Rough figures, taken from calculations and perturbed at random

Q: What does approximate HSE06 give for W at a site normally held by Hf with Ba on the Hf sublattice as its nearest neighbour in monoclinic HfO2 (remark: the host may rearrange around Ba_Hf–W_Hf(+2))?
A: The +2/+1 charge-state transition energy above the VBM is 0.66 eV.

Task: estimate the approximate HSE06 result for one Sc atom in place of a host Ga atom directly beside one N atom in an interstitial position in wurtzite GaN in P63mc.
Answer: energy of the +1/0 transition below the conduction band bottom 1.64 eV

Q: What does approximate HSE06 give for the Al monovacancy adjacent to Ca occupying one Al site in corundum (Al2O3) (remark: Ca_Al–v_Al(+1) can rearrange into a lower defect; a lower state of Ca_Al–v_Al(+1) may be missing; Ca_Al–v_Al(0) can rearrange into a lower defect; Ca_Al–v_Al can rearrange into a lower defect)?
A: The thermodynamic +1/0 level above the valence band is 1.02 eV.